Surrogate-model predictions

Crystal; Method; Remark; Interfacial work of separation [J/m^2]
Pm-3m TmTl(111) on I4/mmm Hf3Te2(001); estimated r²SCAN+rVV10; -; 1.04
cubic Ta3Al2C(110)/trigonal CaZn2As2(0001) junction; estimated r²SCAN+rVV10; this method failed a lab check: work of separation; 2.27
TiSi2(111) [Fddd]/cubic ZrN(100) junction; estimated r²SCAN+rVV10; -; 1.73
Au(001)–YAlO3(001) interface; estimated r²SCAN+rVV10; this method failed a lab check: a work of adhesion's change between two substrates; 1.02
cubic Ca3SnO(100)/cubic Li3Sb(100) junction; estimated r²SCAN+rVV10; -; 1.62
tetragonal CuAu(001)/orthorhombic YGe(010) junction; estimated r²SCAN+rVV10; -; 3.3
CsCl-type LiTl(110)/rhombohedral RbDyO2(10-14) junction; estimated r²SCAN+rVV10; this method failed a lab check: work of separation; 0.8
cubic V3Ge(110)/tetragonal Sr4As2O(001) junction; estimated r²SCAN+rVV10; this method failed a lab check: work of separation; 1.6
Im-3m Li(100) on Pm-3m TmAu(111); estimated r²SCAN+rVV10; -; 1.72
P-43m Cu3NbSe4(110) on P-4m2 AlGaAs2(112) [zincblende (110)]; estimated r²SCAN+rVV10; -; 0.86
fcc Ni(100)/tetragonal Bi2O2Se(103) junction; estimated r²SCAN+rVV10; this method failed a lab check: work of separation; 2.01
Pbca HfO2(010) on Pna21 ZnSiN2(010); estimated r²SCAN+rVV10; -; 4.05
cubic ThN(110)/rock-salt LaBi(100) junction; estimated r²SCAN+rVV10; -; 1.12
orthorhombic SrRuO3(100)/perovskite CaSnO3(001) junction; estimated r²SCAN+rVV10; this method failed a lab check: work of separation; 3.25
orthorhombic Mo2C(111)/bcc Li(100) junction; estimated r²SCAN+rVV10; -; 2.47
cubic PtSn2(111)/rhombohedral SrNiF6(11-20) junction; estimated r²SCAN+rVV10; this method failed a lab check: work of separation; 2.11